Compound	Symmetry	System	Functional	Remark	Result
LaGaSe3	R-3c	Ga self-interstitial, in the growth that favours it most	ML-r2SCAN with HSE06 band edges	further charges may be stable	formation energy with Fermi level in mid gap 0.82 eV
ordered Na1.8Li1.2HoSb2	P-3m1	Na self-interstitial, in the growth that favours it most	ML-r2SCAN with HSE06 band edges	further charges may be stable	formation energy with Fermi level in mid gap 0.74 eV
AsSe	Pbcn	Se-site Cs, in the growth that favours it most	ML-r2SCAN+rVV10 with HSE06 band edges	further charges may be stable	formation energy with Fermi level in mid gap 2.72 eV
Cu2SiTe3	Cc	H in an interstitial position	an ML model of the study of a defect (r2SCAN+rVV10, against HSE06's band edges)	further charges may be stable	defect's formation energy in mid-gap, under the growth that favours it 1.06 eV
CsNdZr3Te2Se6	P-1	Te on Cs's site, in the growth that favours it most	ML-r2SCAN with HSE06 band edges	further charges may be stable	formation energy with Fermi level in mid gap 1.10 eV
Ca4As2S	I-42d	interstitial Ca, in the growth that favours it most	ML-r2SCAN+rVV10 with HSE06 band edges	further charges may be stable	formation energy with Fermi level in mid gap 2.30 eV
BaLa2Sc2O7	P42/mnm	Mg on Sc's site, in the growth that favours it most	ML-r2SCAN with HSE06 band edges	further charges may be stable	formation energy with Fermi level in mid gap -0.61 eV
InSb	P63mc	H in an interstitial position	an ML model of the study of a defect (r2SCAN+rVV10, against HSE06's band edges)	further charges may be stable	defect's formation energy in mid-gap, under the growth that favours it 1.80 eV
AgZnInSe3	Cm	missing Se atom, in the growth that favours it most	ML-r2SCAN+rVV10 with HSE06 band edges	further charges may be stable	formation energy with Fermi level in mid gap 1.60 eV
Sr4Ca12TiPb3N16	P1	La on Ca's site, in the growth that favours it most	ML-r2SCAN with HSE06 band edges	further charges may be stable	formation energy with Fermi level in mid gap -0.06 eV
ZnSnAsP	I212121	O on P's site, in the growth that favours it most	ML-r2SCAN with HSE06 band edges	further charges may be stable	formation energy with Fermi level in mid gap 1.94 eV
Sr2CaBN3	P4/mmm	La on Sr's site, in the growth that favours it most	ML-r2SCAN with HSE06 band edges	further charges may be stable	formation energy with Fermi level in mid gap -0.26 eV
Sn3MnSe4	P-43m	missing Sn atom, in the growth that favours it most	ML-r2SCAN+rVV10 with HSE06 band edges	further charges may be stable	formation energy with Fermi level in mid gap 0.08 eV
Li4CoPdO6	C2	N on O's site, in the growth that favours it most	ML-r2SCAN with HSE06 band edges	further charges may be stable	formation energy with Fermi level in mid gap 4.29 eV
InAlP2	P-4m2	Mg on Al's site, in the growth that favours it most	ML-r2SCAN with HSE06 band edges	further charges may be stable	formation energy with Fermi level in mid gap 0.27 eV
Ba5Ge2N6	C2/c	Ge-site Tc	an ML model of the study of a defect (r2SCAN, against HSE06's band edges)	further charges may be stable	defect's formation energy in mid-gap, under the growth that favours it 0.16 eV
Al2Sn(BO3)2F2	I41/amd	H in an interstitial position	an ML model of the study of a defect (r2SCAN, against HSE06's band edges)	further charges may be stable	defect's formation energy in mid-gap, under the growth that favours it 1.98 eV
Ca10As2S7	C2/m	missing As atom, in the growth that favours it most	ML-r2SCAN with HSE06 band edges	further charges may be stable	formation energy with Fermi level in mid gap -0.02 eV
LiCuO	I4/mmm	Li-site Mn, in the growth that favours it most	ML-r2SCAN with HSE06 band edges	further charges may be stable	formation energy with Fermi level in mid gap 3.03 eV
W2As3S4	P312	Pd in an interstitial position	an ML model of the study of a defect (r2SCAN+rVV10, against HSE06's band edges)	further charges may be stable	defect's formation energy in mid-gap, under the growth that favours it 1.44 eV
BaAl12O19	P63/mmc	Ag in an interstitial position	an ML model of the study of a defect (r2SCAN, against HSE06's band edges)	further charges may be stable	defect's formation energy in mid-gap, under the growth that favours it 5.38 eV
CaBiGaO5	C2/c	Ca-site Li, in the growth that favours it most	ML-r2SCAN with HSE06 band edges	further charges may be stable	formation energy with Fermi level in mid gap 1.93 eV
AgCrZrS4	P2	Zr self-interstitial, in the growth that favours it most	ML-r2SCAN with HSE06 band edges	further charges may be stable	formation energy with Fermi level in mid gap 2.32 eV
CsGeB5O9	P21/c	missing O atom, in the growth that favours it most	ML-r2SCAN with HSE06 band edges	further charges may be stable	formation energy with Fermi level in mid gap 2.56 eV